Formula & Method & Remark & Result \\
\hline
ZnS0.3125Te0.6875/AlAs0.5Sb0.5 on InP(001) & ML-HSE06 with spin–orbit coupling & this method failed a lab check & CBM of AlAs0.5Sb0.5 relative to ZnS0.3125Te0.6875 0.1 eV \\
AlSb0.875As0.125/Al0.75In0.25Sb heterojunction on a (001) InAs substrate & ML-HSE06 with spin–orbit coupling & this method failed a lab check & CBM of In0.25Al0.75Sb relative to AlAs0.125Sb0.875 0.0 eV \\
Ge0.75Si0.25/Ge0.8125Si0.1875 heterojunction on a (001) Ge substrate & ML-HSE06 with spin–orbit coupling & this method failed a lab check & CBM of Si0.1875Ge0.8125 relative to Si0.25Ge0.75 0.1 eV \\
In0.1875Ga0.8125As0.1875Sb0.8125/In0.5625Al0.4375As0.75Sb0.25 heterojunction on a (001) InAs substrate & ML-HSE06 with spin–orbit coupling & this method failed a lab check & CBM of In0.5625Al0.4375As0.75Sb0.25 relative to In0.1875Ga0.8125As0.1875Sb0.8125 0.0 eV \\
In0.9375Ga0.0625As/Zn0.375Mg0.625Se on InAs(001) & ML-HSE06 with spin–orbit coupling & this method failed a lab check & CBM of Zn0.375Mg0.625Se relative to In0.9375Ga0.0625As 1.1 eV \\
Si0.90625Ge0.09375/Al0.3125Ga0.6875As on Si(001) & ML-HSE06 with spin–orbit coupling & this method failed a lab check & CBM of Al0.3125Ga0.6875As relative to Si0.90625Ge0.09375 0.4 eV \\
In0.375Al0.375Ga0.25P0.9375Sb0.0625/Sn0.0625Si0.9375 heterojunction on a (110) Si0.25Ge0.75 substrate & ML-HSE06 with spin–orbit coupling & this method failed a lab check & CBM of Si0.9375Sn0.0625 relative to In0.375Al0.375Ga0.25P0.9375Sb0.0625 -0.4 eV \\
AlSb/Al0.9375In0.0625As heterojunction on a (001) InAs0.625Sb0.375 substrate & ML-HSE06 with spin–orbit coupling & this method failed a lab check & CBM of In0.0625Al0.9375As relative to AlSb -0.7 eV \\
GaAs/Ga0.25Al0.75Sb heterojunction on a (001) In0.375Al0.625As substrate & ML-HSE06 with spin–orbit coupling & this method failed a lab check & CBM of Al0.75Ga0.25Sb relative to GaAs 0.5 eV \\
InP/InP0.8125As0.1875 heterojunction on a (001) InAs substrate & ML-HSE06 with spin–orbit coupling & this method failed a lab check & CBM of InAs0.1875P0.8125 relative to InP -0.1 eV \\
Al0.125Ga0.875As0.8125P0.1875/Al0.875Ga0.125P on GaAs(001) & ML-HSE06 with spin–orbit coupling & this method failed a lab check & CBM of Al0.875Ga0.125P relative to Al0.125Ga0.875As0.8125P0.1875 -0.4 eV \\
MgTe0.125Se0.875/In0.8125Ga0.1875As0.625P0.375 heterojunction on a (001) InP substrate & ML-HSE06 with spin–orbit coupling & this method failed a lab check & CBM of In0.8125Ga0.1875As0.625P0.375 relative to MgSe0.875Te0.125 -1.0 eV \\